Compound	Symmetry	Functional	Debye temperature θD [K]
GeInSe₂	R3m, #160	ML-r²SCAN+rVV10	175
AcMoRhO6	P312	ML-r²SCAN+U	359
Ba3Cu2NiGe5	C2/m	ML-r2SCAN meta-GGA	263
La₉GdSn₇Pt₁₃	Cmc2₁, #36	ML-r2SCAN meta-GGA	202
CrPtAs	P-62m, #189	ML-r2SCAN meta-GGA	255
Zr₂MoC₃	P-3m1, #164	ML-r2SCAN meta-GGA	736
Mg₄Co₃Ni₂Cl₃O₉	P1, #1	ML-r²SCAN+U	507
LaCrOS₂	Pca2₁, #29	ML-r2SCAN meta-GGA	401
LaZr₄Zn₅	P4/mmm, #123	ML-r2SCAN meta-GGA	301
ScPt₂Ag	P4/mmm, #123	ML-r2SCAN meta-GGA	302
CaRh₃ZnB	P6/mmm, #191	ML-r2SCAN meta-GGA	381
Sr₂CaOsN	P2₁/m, #11	ML-r²SCAN+rVV10	212
AuPO₄	I-4, #82	ML-r2SCAN meta-GGA	314
La₂Au₄Zn₅	Fmmm, #69	ML-r2SCAN meta-GGA	231
MgZnSn	F-43m	ML-r2SCAN meta-GGA	291
CaMnZn₆	Pmm2, #25	ML-r2SCAN meta-GGA	295
Sr₃Cu₂O₄	Pmm2, #25	ML-r2SCAN meta-GGA	344
CaZrCu₄Si₄	P4/mmm, #123	ML-r2SCAN meta-GGA	486
Pb₂CaReO₆	Fm-3m, #225	ML-r2SCAN meta-GGA	319
TiTa₄B₆	Cmmm, #65	ML-r2SCAN meta-GGA	670
Cu₃NbTeSe₃	R3m, #160	ML-r2SCAN meta-GGA	244
Hf₃ScTi₄C₆	C2/m, #12	ML-r2SCAN meta-GGA	578
NiPt₂	Cmcm, #63	ML-r2SCAN meta-GGA	296
MnTc2Au3F12	P-1	ML-r2SCAN meta-GGA	198